A fitted model's guesses for known or invented materials

According to ML-r2SCAN+rVV10, BaSr$_3$Si$_4$O$_{12}$ (R3m, no. 160) has a ρ$_{calc}$ of 4.08 g cm⁻³.
According to ML-r²SCAN, NiCuP$_2$O$_7$ (P2$_1$/c, no. 14) has an optical reflectivity at photon energies below E$_g$ of 0.090.
At the ML-r2SCAN+rVV10 level, Zn5Re2O10 (P21/c) shows a K/G of 2.26.
At the ML-r2SCAN+rVV10 level, BaSrAuTi (R3m, no. 160) shows an elastic stiffness constant C$_{11}$ of 46 GPa.